Calculated results with some random noise added

baddeleyite-type HfO2, complex of a Si_Hf substitution and interstitial F by approximate HSE06 (remark: the host may rearrange around Si_Hf–F_i(0); Si_Hf–F_i can rearrange into a lower defect; the host may rearrange around F_i(0); F_i can rearrange into a lower defect) → pair binding energy at total charge 0 0.76 eV
4H-SiC, carbon atom at an interstitial site beside a C_Si substitution by approximate HSE06 → pair binding energy at total charge 0 3.4 eV
wurtzite AlN, Be-on-Al substitution immediately neighbouring interstitial H by approximate HSE06 → energy of the 0/-2 transition above the valence band top 4.4 eV
α-Al2O3, N_i with charge -3 by approximate HSE06 → long-range migration barrier (in all three dimensions) 2.71 eV
bixbyite In2O3, nearest-neighbor pair of Ga at an In site and a C atom occupying an O site by approximate HSE06 (remark: C_O–Ga_In(+6) may not be converged; C_O(+6) may not be converged) → reaction energy gain for C_O(+6) + Ga_In(0) → C_O–Ga_In(+6) 1.79 eV
alpha-quartz SiO2 in P3221, nearest-neighbor pair of N at an O site and Mg at a Si site by approximate HSE06 (remark: Mg_Si–N_O can rearrange into a lower defect) → +2/+1 thermodynamic level (from VBM) 1.76 eV
monoclinic ZrO2, N substituting for O next to Y on the Zr site by approximate HSE06 (remark: N_O–Y_Zr(+6) has rearranged away from the named sites; the host may rearrange around N_O–Y_Zr(+6); N_O–Y_Zr(+6) may not be converged) → ε(+6/+4) above the valence band maximum -0.09 eV
diamond cubic Si, one Se atom in place of a host Si atom directly beside the Te_Si substitutional defect by approximate HSE06 → binding energy for E_F pinned at the conduction band's bottom 1.57 eV
crystalline InGaZnO4, with Ga and Zn ordered in rows, vacant In site directly beside a single Sn atom replacing In by approximate HSE06 → binding energy (positive if they attract) (Sn_In(+1) + v_In(-3) → Sn_In–v_In(-2)) 0.92 eV
wurtzite GaN in P63mc, Li_Ga-H_i complex by approximate HSE06 → complex binding energy with E_F at the conduction band's bottom 2.18 eV
zinc-blende GaSb, Te substituting for Sb in the first coordination shell of a single Ga vacancy by approximate HSE06 → -1/-2 level, VBM-referenced -0.28 eV
zinc-blende GaAs, missing Ga atom beside a N atom occupying an As site by approximate HSE06 (remark: v_Ga can rearrange into a lower defect) → complex binding energy, N_As(0) + v_Ga(-3) → N_As–v_Ga(-3) 0.34 eV